Machine-learning estimates for known or invented materials (not calculations).

Task: estimate the ML-r²SCAN, from the Fermi surface result for Th8Ti4Al9In3 (I41md).
Answer: average plasma frequency ω_p 1.64 eV

Q: What does ML-DFT-r2SCAN give for Ir8Ga15AlTaLa (I-4m2, #119)?
A: The free-carrier plasma frequency is 2.47 eV.

Task: estimate the ML-DFT-r2SCAN result for the Ti-Rh-Cu compound Ti3Rh4Cu (Pmma, #51).
Answer: free-carrier plasma frequency 3.07 eV

Q: What does ML-r²SCAN+rVV10, from the Fermi surface give for strontium silver hafnium sulfide (Sr2AgHfS5) (Cmc21, #36)?
A: The average plasma frequency ω_p is 1.54 eV.

Task: estimate the ML-DFT-r2SCAN result for the Tb-Fe-Co compound Tb2FeCo2 (Cmce, #64).
Answer: free-carrier plasma frequency 2.13 eV

Task: estimate the ML-DFT-r2SCAN result for the Ni-Pd-Zn compound Ni3Pd2Zn2 (C2/m, #12).
Answer: free-carrier plasma frequency 4.65 eV

Task: estimate the ML-DFT-r2SCAN result for Zr4C2SbP (P-6m2, #187).
Answer: free-carrier plasma frequency 3.82 eV

Q: What does ML-DFT-r2SCAN give for the Ba-Cu-Sn compound BaCuSn4 (Cmcm, #63)?
A: The free-carrier plasma frequency is 4.69 eV.